At the ML-r²SCAN+rVV10 level, ZrBiSe$_{3}$(0001) [R$\bar{3}$] shows an ionization energy of 5.18 eV.
At the ML-r²SCAN level, a neutral N vacancy in Zn(NO3)2 [Pmn21] (N-rich) shows a formation energy of 2.64 eV.
At the ML-r²SCAN+rVV10 level, Ba$_{2}$TaAg$_{2}$Te$_{2}$SeS$_{2}$ [P$\bar{1}$] shows a formation energy of -1.23 eV/atom.
At the ML-r²SCAN level, ZnGaBi$_{2}$SbSe$_{6}$ [Pnma] (at T = 300 K) shows an isotopically pure lattice thermal conductivity of 0.98 W/(m K).
According to an ML model of a dielectric-dependent hybrid + spin-orbit coupling, the junction between SrTi$_{0.5}$Hf$_{0.5}$O$_{3}$ and La$_{0.5}$Bi$_{0.5}$Al$_{0.25}$Sc$_{0.75}$O$_{3}$, pseudomorphic on BiScO$_{3}$(001) (remark: this method failed a lab check) has a hole barrier from the first layer into the second of -0.85 eV.
At the ML-r²SCAN level, a dilute Pd solute in Zr [P63/mmc] shows a heat of solution from its element of -0.47 eV.
At the ML-r²SCAN level, Mn$_{2}$ZnO [R3m] shows a formation energy of -0.89 eV/atom.
At the ML-HSE06 level, GdTi$_{5}$Cr$_{3}$Cu$_{3}$O$_{16}$ [C2] shows an estimated band gap of 2.32 eV.
According to ML-r²SCAN+U, a neutral vacancy on the O sublattice in SSb$_{2}$O$_{4}$ [P4$_{2}$/mbc] (O-rich growth conditions) has a formation energy of 2.93 eV.
At the ML-r²SCAN level, La$_{4}$ZrN$_{4}$(130) [Ibam] shows a surface energy of 0.86 J/m2.
At the ML-r²SCAN level, Ca$_{2}$I$_{3}$Cl [P$\bar{3}$m1] shows an estimated band gap of 4.18 eV.
At the ML-r²SCAN+U level, Co$_{15}$TaO$_{32}$ [Im$\bar{3}$m] shows a formation energy of -1.02 eV/atom.